| compound | space group | system | theory | surface energy [J/m²] |
|---|---|---|---|---|
| Sr2GeO4 | P21/c | (001) surface plane | ML-DFT-r2SCAN | 0.8 |
| ordered LiSn0.5Si0.5S2 | Cm | (20-1) surface plane | ML-r2SCAN+rVV10 | 0.4 |
| yttrium tungsten antimonide (YWSb2) | Pnma | (110) surface plane | ML-DFT-r2SCAN | 0.9 |
| strontium scandium phosphide (Sr3Sc3P5) | C2/c | (100) surface plane | ML-DFT-r2SCAN | 0.6 |
| CaCO3 | Pnma | (102) surface | ML-DFT-r2SCAN | 0.6 |
| Ga-Pt compound GaPt | Pm-3m | (211) surface plane | ML-DFT-r2SCAN | 0.7 |
| ordered BeCd0.875Hg0.125Sn2P4 | P-4 | (110) surface plane | ML-DFT-r2SCAN | 0.8 |
| Ba2HgIrO6 | Fm-3m | (331) surface | ML-r2SCAN+rVV10 | 1.0 |
| chromium cadmium carbide (Cr2Cd2C) | P-3m1 | (0001) surface plane | ML-DFT-r2SCAN | 0.7 |
| Pb4MnPd11As16 | Cm | (010) surface | ML-r2SCAN+rVV10 | 1.0 |
| tantalum manganese phosphide (TaMnP4) | P4/mmm | (102) surface plane | ML-DFT-r2SCAN | 1.0 |
| ordered PbZr0.5Ti0.5O3 | Amm2 | (001) surface plane | ML-r2SCAN+rVV10 | 1.1 |